# Neural-network predictions for materials that may not exist (not simulated directly)

ML-DFT (r2SCAN) run on tetragonal SnRb in I41/acd, #142 finished: electron effective mass = 0.51 m_e
ML-DFT (r2SCAN) run on tetragonal Mg3Li6As2P4O21 in P42/mnm, #136 (remark: without LO-TO splitting) finished: highest zone-center phonon = 1177 cm-1